Machine-learning estimates, not calculations

We ran surrogate hybrid DFT (HSE06) on Ti on Zr's site next to interstitial Be in HfZrO4 [Pc] (an ordered alloy) (remark: shallow levels aren't counted) and found that its transition level below conduction band (-1/-2) is 0.5 eV.
When an interstitial potassium atom neighboring substitutional arsenic in diamond (C) is calculated with estimated hybrid DFT (HSE06) (remark: shallow levels aren't counted), the transition level below conduction band (+2/+1) is 1.78 eV.